We used a machine-learned model to estimate what the named method would give for every value below; these are not calculations or measurements. Some random noise has been added.

With ML-estimated r2SCAN+rVV10, the separation energy per unit area (after relaxation, impurity kept on the side that minimizes the energy) for CoAl(110) on MoB2(10-14) (rhombohedral MoB2 structure) with 1.4e15 Cl atoms per square centimetre where the two meet (remark: this method has passed no lab check, and failed one on pairs that react) is 2.5 J/m².
In this work, the relaxed separation work (lower of the values for leaving the impurity on the film or on the substrate) for rock salt-type TaN(001) covered first with 1.7 atoms of Cl per square nanometre and then with Na(110) (remark: not checked against measurements) at the ML-estimated r2SCAN level is 0.3 J/m².
The entry for substitutional Be on the Si site at the Ir/Si(001) interface (remark: an idealized interface) records the ML-estimated r2SCAN best-site segregation energy (interface minus semiconductor interior) as -2.1 eV.
Q: What is the ML-estimated HSE06 neutral-pair binding energy (positive when the pair is more stable than its separate neutral parts) for H at an interstitial site taken up by an empty Se lattice site in ZnSe (F-43m)? A: 3.0 eV.
In the ML-estimated r2SCAN description of Sb(0001) bonded to monazite-type LaPO4(010) with Cl at an areal density of 9.3 nm^-2 in between (remark: not checked against measurements), the interfacial work of separation (both surfaces relaxed, impurity retained by the one that binds it more strongly) is about 0.0 J/m2.
The ML-estimated r2SCAN result for the interface segregation energy (lowest-energy interface site minus semiconductor bulk site) of the amorphous Dy0.9Si0.1O1.55/SiGe(001) heterointerface hosting the Bi-on-Si substitution (remark: an idealized interface; a learned potential made the glass) is 0.1 eV.
What does ML-estimated r2SCAN give for the work of separation (relaxed separated slabs minus the joined interface, per unit area, with the impurity on its preferred side) of Cr(110) on Ta-ended TaN(0001) (tungsten carbide structure) with 7.4e14 atoms/cm² of Zr between them (remark: not checked against measurements)? 3.57 J/m².
Going by ML-estimated HSE06, the defect-defect binding energy for a pair of adjacent defects in silicon comprising the F interstitial and a substitutional Zn atom (remark: all defects neutral) should be 1.2 eV.
With exchange and correlation described by ML-estimated r2SCAN, the interfacial dopant segregation energy for the TiB2/Si(111) heterointerface hosting Na at an interstitial site (remark: an idealized interface) is about -0.99 eV.
For Se on a host lattice site where Cr meets Ge(001) (remark: an idealized interface), the segregation energy at the ML-estimated r2SCAN level of theory is -2.29 eV.
As for one Sb atom in place of a host O atom paired with one Fe atom in an interstitial position at nearest-neighbour distance in SiO2 (P3221) (remark: all defects neutral), the binding energy with ML-estimated HSE06 comes out at 4.1 eV.
The ML-estimated r2SCAN+rVV10 data give the work of separation (relaxed, with the impurity staying on whichever surface gives the lower energy) for Ag(111) on MoB(110) (α-MoB structure) with S impurities at 1.3e15 cm⁻² between them (remark: this method has passed no lab check, and failed one on pairs that react) as 0.6 J/m².
The value we adopt for the ML-estimated r2SCAN segregation energy of the Be_Si substitutional defect at the interface of Si(001) with an overlayer of Au2Ga (relaxed from COD 1510410) (remark: an idealized interface) is about -1.3 eV.
